Rough figures, taken from calculations and perturbed at random.

We consider the interface of Ge on Si(001), for which the approximate HSE06 hybrid DFT valence band discontinuity ΔEv (positive if higher in Ge) is 1.1 eV.
In approximate HSE06 with spin–orbit coupling, the valence band discontinuity ΔEv (positive if higher in the first layer) associated with Al0.0625Ga0.9375As/AlAs on GaAs(001) is 0.65 eV.
If approximate r²SCAN+rVV10 with HSE06 band edges is used for the rhombohedral HgIn(01-12)/orthorhombic OsP2(010) contact (remark: this method failed a lab check: a barrier's change between two metals on one substrate), the resulting Ec − EF at the interface is about 0.43 eV.
Approximate r2SCAN meta-GGA puts the energy of the lowest-lying structure found with net charge -3 and pair distance 4.37 Å, referenced to the closest pair for the vacancy-Ga pair (V_Al–Ga_Al) in wurtzite aluminium nitride (P63mc, No. 186) (remark: Ga_Al–v_Al can rearrange into a lower defect) at 0.2 eV.
Within approximate HSE06 hybrid DFT, the binding energy Eb (positive if bound) for N_O^2+ + Y_La^0 → (N_O–Y_La)^2+ for the Y-N pair (Y_La–N_O) in hexagonal lanthanum(III) oxide (P-3m1, No. 164) (remark: the host may rearrange around N_O–Y_La(+2); the host may rearrange around N_O(+2)) comes to about 0.33 eV.
